Within ML-DFT-r2SCAN, Os3SiY2 in #2 is found to have a mean linear CTE at room temperature of 6.9 ×10⁻⁶ K⁻¹.

Within ML-r²SCAN, quasi-harmonic to first order, Ta2CTe2 in R-3m is found to have a mean linear thermal expansion coefficient at room temperature from r2SCAN of 9.7 ×10⁻⁶ K⁻¹.

BCo in #187 was studied in ML-DFT-r2SCAN, where its mean linear CTE at room temperature equals 8.0 ×10⁻⁶ K⁻¹.

Ag2In5La12Sc3Y9 in #147 was studied in ML-r²SCAN, quasi-harmonic to first order, where its mean linear thermal expansion coefficient at room temperature from r2SCAN equals 11.3 ×10⁻⁶ K⁻¹.

Pb3ZrO5 in P21/m was studied in ML-r²SCAN, quasi-harmonic to first order, where its mean linear thermal expansion coefficient at room temperature from r2SCAN equals 9.3 ×10⁻⁶ K⁻¹.

BiIn5Se in #164 was studied in ML-r²SCAN+rVV10, quasi-harmonic to first order, where its mean linear thermal expansion coefficient at room temperature from r2SCAN equals 20.2 ×10⁻⁶ K⁻¹.

Within ML-r²SCAN, quasi-harmonic to first order, AlNi3Y2 in #166 is found to have a mean linear thermal expansion coefficient at room temperature from r2SCAN of 12.6 ×10⁻⁶ K⁻¹.

GeHf3Mg5N10Sn in #14 was studied in ML-r²SCAN, quasi-harmonic to first order, where its mean linear thermal expansion coefficient at room temperature from r2SCAN equals 8.7 ×10⁻⁶ K⁻¹.

Within ML-r²SCAN, quasi-harmonic to first order, N2VW in #166 is found to have a mean linear thermal expansion coefficient at room temperature from r2SCAN of 5.8 ×10⁻⁶ K⁻¹.

Within ML-DFT-r2SCAN, Ba7F18Mn in #53 is found to have a mean linear CTE at room temperature of 19.7 ×10⁻⁶ K⁻¹.

Ga7N8Y in #8 was studied in ML-DFT-r2SCAN, where its mean linear CTE at room temperature equals 4.0 ×10⁻⁶ K⁻¹.

Zr32C31 in Pm-3m was studied in ML-r²SCAN, quasi-harmonic to first order, where its mean linear thermal expansion coefficient at room temperature from r2SCAN equals 5.8 ×10⁻⁶ K⁻¹.

Fe2LaSi in #160 was studied in ML-r²SCAN, quasi-harmonic to first order, where its mean linear thermal expansion coefficient at room temperature from r2SCAN equals 9.4 ×10⁻⁶ K⁻¹.

Within ML-DFT-r2SCAN, EuLa3O14Zr4 in #166 is found to have a mean linear CTE at room temperature of 8.9 ×10⁻⁶ K⁻¹.

Hf4O32Sr23V in #1 was studied in ML-r²SCAN, quasi-harmonic to first order, where its mean linear thermal expansion coefficient at room temperature from r2SCAN equals 10.9 ×10⁻⁶ K⁻¹.

La2O7Zr2 pyrochlore was studied in ML-DFT-r2SCAN, where its mean linear CTE at room temperature equals 9.7 ×10⁻⁶ K⁻¹.

KLa2O6Ta in #164 was studied in ML-r²SCAN, quasi-harmonic to first order, where its mean linear thermal expansion coefficient at room temperature from r2SCAN equals 10.4 ×10⁻⁶ K⁻¹.

Within ML-r²SCAN, quasi-harmonic to first order, Cr2PdY in #74 is found to have a mean linear thermal expansion coefficient at room temperature from r2SCAN of 11.9 ×10⁻⁶ K⁻¹.

Li2Cu2O3 in Pnnm was studied in ML-DFT-r2SCAN, where its mean linear CTE at room temperature equals 15.4 ×10⁻⁶ K⁻¹.

Within ML-r²SCAN, quasi-harmonic to first order, Mg2Pt3 in #64 is found to have a mean linear thermal expansion coefficient at room temperature from r2SCAN of 11.6 ×10⁻⁶ K⁻¹.

Within ML-DFT-r2SCAN, BaO2Zn in #194 is found to have a mean linear CTE at room temperature of 8.2 ×10⁻⁶ K⁻¹.

N16W4Y7Zr in #2 was studied in ML-r²SCAN, quasi-harmonic to first order, where its mean linear thermal expansion coefficient at room temperature from r2SCAN equals 5.6 ×10⁻⁶ K⁻¹.

N4SiZr2 in #19 was studied in ML-DFT-r2SCAN, where its mean linear CTE at room temperature equals 6.1 ×10⁻⁶ K⁻¹.

Within ML-r²SCAN+rVV10, Ba2S3 in I41md is found to have a mean linear CTE at room temperature of 19.9 ×10⁻⁶ K⁻¹.

Within ML-r²SCAN, quasi-harmonic to first order, Ag9Rh2 in #14 is found to have a mean linear thermal expansion coefficient at room temperature from r2SCAN of 16.9 ×10⁻⁶ K⁻¹.

Within ML-r²SCAN+rVV10, C2MgSSc4 in #187 is found to have a mean linear CTE at room temperature of 9.6 ×10⁻⁶ K⁻¹.

Within ML-DFT-r2SCAN, AlFe9Co14Ge7 in P-3m1 is found to have a mean linear CTE at room temperature of 9.4 ×10⁻⁶ K⁻¹.

Ca2Cu2Ga3H2Pd2 in #25 was studied in ML-DFT-r2SCAN, where its mean linear CTE at room temperature equals 16.3 ×10⁻⁶ K⁻¹.

FeO3Sc in #62 was studied in ML-r²SCAN, quasi-harmonic to first order, where its mean linear thermal expansion coefficient at room temperature from r2SCAN equals 8.7 ×10⁻⁶ K⁻¹.

Cr2Mn in I4/mmm was studied in ML-DFT-r2SCAN, where its mean linear CTE at room temperature equals 13.4 ×10⁻⁶ K⁻¹.

Within ML-r²SCAN, quasi-harmonic to first order, NbAl3 in Immm is found to have a mean linear thermal expansion coefficient at room temperature from r2SCAN of 8.5 ×10⁻⁶ K⁻¹.

Fe8Li7Mo6O31 in #201 was studied in ML-r²SCAN, quasi-harmonic to first order, where its mean linear thermal expansion coefficient at room temperature from r2SCAN equals 10.7 ×10⁻⁶ K⁻¹.